Surrogate-model predictions

| formula | space group | system | theory | remark | result |
|---|---|---|---|---|---|
| HfSiO4 | I4_1/amd, no. 141 | substitutional scandium impurity at the silicon site neighboring a substitutional titanium impurity at the hafnium site | estimated DFT-HSE06 | shallow levels aren't counted | (2-/3-) thermodynamic transition level above the valence band edge 6.74 eV |
| Au | - | F_i diffusion | ML-predicted DFT-r2SCAN | - | migration barrier 0.34 eV |
| zircon-type ZrSiO4 | - | substitutional iron impurity at the zirconium site neighboring a substitutional tantalum impurity at the zirconium site | ML-estimated DFT-HSE06 | - | association energy ((Fe_Zr-Ta_Zr)′ formed from Fe_Zr′′ + Ta_Zr•, positive if bound) 0.82 eV |
| MgO | - | diffusion of the P_O-V_O complex, triply positive | ML-estimated DFT-r2SCAN | - | migration barrier 2.53 eV |
| α-SnO | P4/nmm | Zn on Sn's site next to interstitial Na | ML-estimated DFT-HSE06 | - | association energy (neutral defects, positive if bound) 0.67 eV |
| alpha-Al2O3 | R-3c, no. 167 | oxygen-on-aluminum antisite defect neighboring an interstitial carbon atom | ML-DFT-HSE06 | shallow levels aren't counted | (4+/3+) thermodynamic transition level above the valence band edge 0.8 eV |
| AlN | - | substitutional phosphorus impurity at the nitrogen site neighboring an interstitial lithium atom | ML-predicted DFT-HSE06 | - | association energy (neutral defects, positive if bound) 0.18 eV |
| hexagonal BN | - | substitutional zirconium impurity at the boron site neighboring an interstitial carbon atom | ML-predicted DFT-HSE06 | shallow levels aren't counted | (+/0) thermodynamic transition level above the valence band edge 2.58 eV |
| InGaZnO4 | P2/m, no. 10 | substitutional calcium impurity at the indium site neighboring a substitutional nitrogen impurity at the oxygen site, alloy in an ordered configuration | ML-predicted DFT-HSE06 | shallow levels aren't counted | (-/2-) thermodynamic transition level above the valence band edge 2.74 eV |
| SiC | F-43m, no. 216 | Mo_i diffusion, 3C, triply positive | ML-DFT-r2SCAN | - | migration barrier 2.58 eV |
| MoS2 | P6_3/mmc, no. 194 | W_i diffusion, bulk 2H, net charge 0 | ML-DFT-r2SCAN | - | migration barrier 1.4 eV |
| rhombohedral LaAlO3 | R-3c | Al on O's site next to Ni on La's site | surrogate DFT-HSE06 | - | association energy (Fermi energy at mid-gap, positive if bound) 2.76 eV |